Estimates, from a fitted model

# ML-estimated Debye characteristic temperature [kelvin]; ML-estimated highest optical mode frequency [cm^-1]; ML-estimated bulk modulus [GPa]; ML-estimated thermal conductivity [W/(m K)]; ML-estimated formation enthalpy [eV/atom]
CoFe8Sc2, 411 337 131 21.2 -0.17
Os2RbSe6, 162 277 33.6 2.62 -0.48
PdTa3, 267 232 231 9.2 -0.19
Pd2FeTi2, 308 289 164 15.7 -0.46
Pr2V, 169 197 41.2 2.86 0.06
CePdGe3, 255 247 91 15.4 -0.70
ScSiClO3, 547 989 103 5.5 -3.2
MnLuC2 (space group Amm2), 463 864 166 11.8 -0.42
Na2HgCl4, 167 273 21.0 0.73 -1.5
Zn7.6Mg0.4Cu5, 401 294 114 60 -0.14
MnTa4Se8, 215 287 63 2.55 -0.9
F3Pb, 216 490 46.0 1.18 -2.1
Yb0.18Ga0.82, 251 241 64 18.3 -0.37
Al67Pd8.38W24.62, 430 399 155 16.2 -0.28
Pt2Pd6In2Nb2Ba, 231 238 144 14.1 -0.57
LiCaSb2, 237 281 36.7 13.6 -0.77
La0.99Sm0.01SrNiO4, 397 634 133 3.40 -2.7
BaCuS2, 267 357 51 1.09 -1.3
LaBi0.92Sb0.08, 186 129 56 1.98 -1.2
Pt2PbY, 202 175 123 18.0 -0.8
I7Hf3, 135 199 23.6 1.41 -0.9
Ta5Se4, 252 238 101 4.67 -0.67
AuGe2, 238 217 94 18.4 0.01
Hf0.21Ta0.79, 228 172 169 25.2 -0.05
Nb0.72Na0.08CoSb, 358 303 141 4.44 -0.34
ScSiTe3, 193 506 30.1 1.81 -0.80
HfAs2 (hafnium diarsenide), 347 248 129 4.65 -0.9
Sn2AlCr5, 365 338 109 3.80 -0.05
Ru2In2K, 208 273 59 8.9 0.01
HoTlPd0.95Rh0.05, 190 180 95 9.7 -0.73
La5Sn2Lu, 173 128 42.6 5.7 -0.58
NbPRu, 452 406 238 10.1 -0.9